Task: estimate the ML-r2SCAN+rVV10 with HSE06 band edges result for Fm-3m Na2Se(110) on Pnma YCuS2(100).
Answer: valence band offset (Na2Se relative to YCuS2) -0.39 eV